This document contains no calculations or measurements, only machine-learned estimates of what each named method would give. Some random noise has been added.

Note that the ML-estimated HSE06 defect-pair binding energy (all species neutral, positive for attraction) for oxygen occupying one S site directly beside the La_W substitutional defect in WS2 monolayer is 1.1 eV.
The ML-estimated HSE06 value of the binding energy (positive if they attract) (between neutral defects) for interstitial Zr neighboring interstitial Hf in B1 MgO is 3.8 eV.
Modelling a single beryllium atom replacing Si in the interfacial region of NbAu2 (relaxed from COD 1510446)/Si(001) (remark: an idealized interface) with ML-estimated r²SCAN, one finds that the segregation energy (best interface site versus semiconductor bulk, negative values favour pile-up) is about -1.4 eV.
For reference, the ML-estimated HSE06 complex binding energy (positive if bound) for neutral pair from neutral constituents for a F substitutional complexed with a Ni substitutional in elemental silicon is 1.88 eV.
System: the Co(0001)/rutile-structured TiO2(101) stack with 9.3 atoms/nm² of chlorine between the layers (remark: not checked against measurements); functional: ML-estimated r²SCAN; relaxed work of separation: about 0.1 J/m².
ML-estimated r²SCAN energy of segregation (dopant at the optimal interface site minus dopant in the semiconductor) for one tantalum atom in an interstitial position at the buried interface of CaSi-covered Si(110) (remark: an idealized interface): -0.4 eV.
According to ML-estimated r²SCAN, the bulk-to-interface transfer energy (dopant energy at the best interface site minus that in the semiconductor) for one boron atom in an interstitial position located at the Ge(001)/PdIn boundary (remark: an idealized interface) equals about -2.2 eV.
Question: For the Ag(001)/Sr-ended SrHfO3(010) interface with silicon at a coverage of 0.56 ML (remark: this method failed a lab check: a work of adhesion's change between two substrates), what is the interfacial work of separation in ML-estimated r2SCAN+rVV10? Answer: 1.3 J/m².
Evaluating the interfacial work of separation (both surfaces relaxed, impurity retained by the one that binds it more strongly) for Pt3Sn(111) bonded to InTaO4(010) with a sheet density of 4.0e14 carbon atoms per cm² in between (remark: not checked against measurements) with ML-estimated r²SCAN gives 1.0 J/m².
The predicted segregation energy (negative when the best interface site is more stable than a site inside the semiconductor) for a single nickel interstitial at the V3Sn (relaxed from COD 1540204)/Si(111) interface (remark: an idealized interface), using ML-estimated r²SCAN, is about -1.2 eV.
The ML-estimated r²SCAN data give the segregation energy (negative when the best interface site is more stable than a site inside the semiconductor) for one sulfur atom in place of a host Si atom at the interface between Zr3In and Si(001) (remark: an idealized interface) as about -3.2 eV.
The ML-estimated r2SCAN+rVV10 prediction for the relaxed work of adhesion of In(101) on MoC(10-11) with 10.9 atoms of phosphorus per square nanometre trapped beneath the film (remark: this method has passed no lab check, and failed one on pairs that react) is about 0.4 J/m².
For reference, the ML-estimated HSE06 complex binding energy (energy released on pairing) for neutral defects for the $\mathrm{N_{Si}}$–$\mathrm{Nb_{i}}$ pair in zinc-blende Si$_{0.5}$Ge$_{0.5}$ (ordered arrangement of the alloy atoms) is 2.2 eV.
For Cr_i–Ag_B in hexagonal BN, the complex binding energy (positive = bound) for neutral defects at the ML-estimated HSE06 level of theory is 6.31 eV.
The table lists the ML-estimated HSE06 total binding energy (neutral cluster relative to all its separate neutral parts, positive if bound) for a vacancy whose nearest neighbours include one Zn and three In in α-Ge as 4.1 eV.
The entry for an extra tungsten atom between lattice sites in the interfacial region of Pt3Sn/Ge(001) (remark: an idealized interface) records the ML-estimated r²SCAN segregation energy as -2.9 eV.
